OsCs3N3 (space group P63/m) by ML-r2SCAN → ε_∞ (r2SCAN) 3.82
Ni5SeAs (space group P4/mmm) by ML-r2SCAN → plasma frequency 3.89 eV
film of CdAs2 (110) [I4122] on Mo (110) [Im-3m] by ML-r²SCAN+rVV10 (remark: this method failed a lab check) → interface separation energy 2.62 J/m^2
melt-quenched amorphous Ca13.4B11.1W7.3Al6.5O61.7 by ML-r2SCAN (remark: a learned potential made the glass) → DC dielectric constant 9.0